Estimates from a network trained on simulations for materials that may not exist.

We ran ML-r²SCAN+rVV10 with HSE06 band edges on Ge4As2Te7 (0001) with an Ag (111) overlayer (remark: this method failed a lab check) and found that its ΦBn is -0.03 eV.
We ran ML-r²SCAN with HSE06 band edges on Cu on Ga's site in CuHg2GaS4 (space group I-4) (in the growth that favours it most) (remark: further charges may be stable) and found that its defect formation enthalpy with the Fermi energy at midgap is 0.62 eV.
We ran ML-DFT-r2SCAN on a neutral V_Ga center in ErNiGa4 (space group Cmcm, no. 63) (gallium chemical potential at its upper limit) and found that its defect formation enthalpy ΔHf is 0.96 eV.
We ran an ML model of a dielectric-dependent hybrid+SOC on LaScO3/LaAl0.5Sc0.5O3 on Ca0.5Pb0.5Zr0.5Hf0.5O3(001) (remark: this method failed a lab check) and found that its band offset VBM(LaScO3) − VBM(LaAl0.5Sc0.5O3) is -0.03 eV.